Neural-network predictions

We ran ML-r2SCAN+rVV10 on LiVO2(OH)2 [C2/c, no. 15] and found that its bulk modulus is 50.1 GPa. We ran ML-DFT-LDA on the Gd2Mg3Si6B6C3(21-30) surface [P31m, no. 157] and found that its vacuum work function is 4.12 eV. We ran ML-r2SCAN+rVV10 on the Re(0001)/fluorite-structured PbF2(111) interface (remark: this method failed a lab check) and found that its interfacial cleavage energy is 0.89 J/m². We ran ML-r2SCAN and r2SCAN+rVV10 on LaVCd2Hg2S8 [Cmcm, no. 63] and found that its static dielectric constant κ is 16.3. When Sr5Ho8Zn4O21 [I4/m, no. 87] is calculated with ML-DFT (r2SCAN), the effective mass of electrons is 1.06 mₑ. We ran ML-DFT (r2SCAN) on SrPd3Mg2 [P3221, no. 154] and found that its predicted bandgap is 0.00 eV. When the ZrTi4GeW2N12(201) surface [Pmmm, no. 47] is calculated with ML-DFT (r2SCAN), the E_surf is 1.10 J/m². When K2Cd(N3)4 [C2/m, no. 12] is calculated with ML-DFT (r2SCAN) (remark: without LO-TO splitting), the highest optical phonon frequency at Γ is 2242 1/cm. We ran ML-DFT (r2SCAN) on the VRuY4(102) surface [Pmma, no. 51] and found that its vacuum work function is 3.04 eV. When La3ZnInS7 [Pc, no. 7] is calculated with ML-DFT (r2SCAN) (remark: without LO-TO splitting), the highest optical phonon frequency at Γ is 364 1/cm. When the (001) surface of Mg2B2O6 [C2/m] (from the bulk band edges) is calculated with ML-r2SCAN+rVV10, the ionization energy is 7.07 eV. We ran an ML model of a dielectric-dependent hybrid+SOC on the β-Al1.5Ga0.5O3/β-AlIn0.25Ga0.75O3 interface grown on β-Al0.5Ga1.5O3(−201) (remark: this method failed a lab check) and found that its conduction band offset Ec(β-AlIn0.25Ga0.75O3) − Ec(β-Al1.5Ga0.5O3) is -0.62 eV.